According to ML-r²SCAN, YO$_3$Cu$_4$ in P4/mmm, tetragonal has a formation energy per atom of -1.3 eV/atom.
At the ML-r²SCAN level, amorphous Fe74B19Zr7 (remark: a learned potential made the glass) shows a density of 7.3 g/cm3.
At the ML-r2SCAN+rVV10 level, amorphous 83TiO$_2$·17La$_2$O$_3$ (remark: a learned potential made the glass) shows a density of 4.8 g/cm3.
At the ML-r2SCAN+rVV10 level, GeIn$_2$Te$_4$ in I$\bar{4}$, tetragonal (absolute temperature 300 K) shows a k$_L$ (no isotope scattering) of 1.3 W/mK.
According to ML-r²SCAN, the (101) surface of AlTcO2 in P4/mmm has a work function Φ of 4.2 eV.
At the ML-r2SCAN with HSE06 band edges level, a selenium-on-zinc antisite (SeZn) in Zn$_2$OSe in P2$_1$/c, monoclinic (at the chemical potential limit most favorable to the defect) (remark: further charges may be stable) shows a defect formation energy with E$_F$ halfway between the VBM and CBM of 2.4 eV.
At the ML-r²SCAN level, a pair of La_Fe and Fe_La antisite defects in La$_5$Fe$_2$ in C2/c, monoclinic (charge: 0) shows a formation energy of a close antisite pair of 2.0 eV.
At the ML-r²SCAN level, AcCdAl$_3$ in I$\bar{4}$m2, tetragonal shows a predicted band-gap energy of 0.0 eV.
At the ML-r²SCAN level, a neutral vacant oxygen site (VO) in Cu$_5$GaO$_3$S in Cmc2$_1$, orthorhombic (O-rich) shows a formation energy of 2.8 eV.
At the ML-r2SCAN+U+rVV10 level, K6Rb3Mn6I7Cl14 in I4/mmm shows a CBM effective mass of 3 m_e.
According to ML-r²SCAN, a (30$\bar{3}$1) slab of YP$_3$O$_6$ in P6$_3$22, hexagonal has a surface formation energy of 0.3 J/m2.
At the ML-HSE level, Cd$_4$SiHg$_4$Te$_4$Se$_6$ in C2, monoclinic shows a predicted band-gap energy of 1.0 eV.